These calculated values have been blurred a little, so none is exact

formula; space group; system; method; remark; result
CdTe; F-43m; In hopping via vacancies, zinc-blende, on Cd's site, paired with a vacancy of Cd, charge -1; approximate HSE06; -; rate-limiting migration barrier (in all three dimensions) 1.2 eV
4H-SiC; -; Cl occupying one C site in the first coordination shell of the C interstitial; approximate HSE06; Cl_C–C_i(+1) has rearranged away from the named sites; reaction energy gain for Cl_C(+1) + C_i(0) → Cl_C–C_i(+1) 4.31 eV
wurtzite AlN; -; nearest-neighbor pair of an extra, interstitial nitrogen atom and sulfur in place of one nitrogen atom; approximate HSE06; the host may rearrange around S_N–N_i(+2); fixed-charge binding energy (q = +2) -0.85 eV
monoclinic HfO2; -; nearest-neighbor pair of a Ta_Hf substitution and S in place of one O atom; approximate HSE06; "S_O–Ta_Hf(+5) may not be converged; the host may rearrange around S_O–Ta_Hf(+5); a level of S_O–Ta_Hf may be missing"; binding energy (positive if they attract) (S_O(+4) + Ta_Hf(+1) → S_O–Ta_Hf(+5)) -0.67 eV
GaAs; F-43m; As-site Se with an adjacent As vacancy with charge +2, zinc-blende; approximate r2SCAN; The guest and the vacancy have formal charges of one sign, so they may repel, and be kept together only by the definition; migration barrier (in all three dimensions) 2.59 eV
C; Fd-3m; O interstitial carrying total charge 0, diamond-cubic; approximate r2SCAN; -; migration enthalpy (in all three dimensions) 3.32 eV
SiGe, ordered as zinc blende (the real alloy is random); -; nearest-neighbour configuration of a vacancy left by a missing Si atom and a single P atom replacing Ge; approximate HSE06; -; ε(0/-1) above the valence band maximum 0.17 eV
cubic Y2O3; Ia-3; aluminum at an yttrium site paired with a N_O substitution; approximate HSE06; -; reaction energy gain for Al_Y(0) + N_O(0) → Al_Y–N_O(0) 0.88 eV
bixbyite Sc2O3; -; single N atom replacing O and a single F atom replacing O on neighbouring sites; approximate HSE06; -; binding energy for F_O(+1) + N_O(0) → F_O–N_O(+1) -0.16 eV
wurtzite GaN; P63mc; Sc at a Ga site beside an As atom occupying a N site; approximate HSE06; -; binding energy of the pair in charge state +1 0.06 eV
monoclinic ZrO2; -; Si_Zr-Ti_Zr complex; approximate HSE06; some electrons of Si_Zr–Ti_Zr(-2) may be the host's own; transition level for -1/-2 relative to the VBM 4.56 eV
2H-WS2; P63/mmc; chlorine at a sulfur site next to a V_S vacancy; approximate HSE06; -; binding energy associated with Cl_S(+1) + v_S(0) → Cl_S–v_S(+1) 0.04 eV
YOF; R-3m; diffusing C interstitials in charge state +4, rhombohedral; approximate HSE06; "In r2SCAN a form with the displaced host atom further from the guest, or the host further rearranged, lies up to 0.2 eV below the lowest compact form; In r2SCAN the search met a form with two or more host atoms on other elements' sites, 1.8 eV under the path's top"; diffusion barrier (within the (0 0 1) plane) 1.4 eV
c-In2O3; -; F in place of one O atom next to a vacancy on the O site; approximate HSE06; -; binding energy (positive if they attract) (between neutral defects) 0.27 eV
alpha-quartz SiO2; P3221; one Hf atom in place of a host Si atom adjacent to Hf substituting for Si; approximate HSE06; -; thermodynamic charge transition level (0/-1) from the valence band 7.21 eV
silicon; -; substitutional Sb on the Si site directly beside substitutional Au on the Si site; approximate HSE06; -; charge-conserving binding energy for Au_Si(-1) + Sb_Si(+1) → Au_Si–Sb_Si(0) 0.51 eV
Al; -; interstitial F atom, fcc; approximate r2SCAN; -; hopping barrier for long-range diffusion (in all three dimensions) 0.86 eV
InGaZnO4; P2/m; Sn_Ga-V_Ga complex, an ordered alloy; approximate HSE06; the host may rearrange around Sn_Ga–v_Ga(+1); energy of the +1/-2 transition above the valence band top 1.21 eV
α-Al2O3; -; Ge_Al-Zr_Al complex; approximate HSE06; -; charge-conserving binding energy for Ge_Al(-1) + Zr_Al(-1) → Ge_Al–Zr_Al(-2) 1.14 eV
monoclinic Ga2O3; -; nearest-neighbor pair of Li at a Ga site and Li substituting for Ga; approximate HSE06; Li_Ga–Li_Ga(-4) may not be converged; energy lowering upon pairing, Li_Ga(-2) + Li_Ga(-2) → Li_Ga–Li_Ga(-4) -1.38 eV
Hf0.5Zr0.5O2 in hafnia's polar orthorhombic form, with Hf and Zr in alternate (001) planes; -; W on Hf's site next to a vacancy of Zr; approximate HSE06; "some electrons of W_Hf–v_Zr(-7) may be the host's own; W_Hf–v_Zr(-7) may not be converged; some electrons of W_Hf–v_Zr(-8) may be the host's own; W_Hf–v_Zr(-8) may not be converged; the host may rearrange around W_Hf–v_Zr(-8); a level of W_Hf–v_Zr may be missing"; transition level above valence band (-7/-8) 5.59 eV
bulk hexagonal BN; -; vacancy on the B sublattice immediately neighbouring C on the N sublattice; approximate HSE06; "C_N–v_B(+2) can rearrange into a lower defect; C_N–v_B can rearrange into a lower defect; v_B can rearrange into a lower defect"; binding energy for C_N(+1) + v_B(0) + h⁺ → C_N–v_B(+2) 7.2 eV
zinc-blende InP; F-43m; 1NN complex of one N atom in place of a host P atom with one Be atom in place of a host In atom; approximate HSE06; -; +2/-1 level relative to the VBM -0.01 eV